{"compound": "silicon zirconium lanthanum oxide glass (Zr/(Si+Zr+La) = 0.36, La/(Si+Zr+La) = 0.15)", "method": "an ML model of a learned potential", "density [g cm⁻³]": 3.98}
{"compound": "amorphous Si53Sr33Al10Pr4 oxide", "method": "an ML model of a learned potential", "density [g cm⁻³]": 3.32}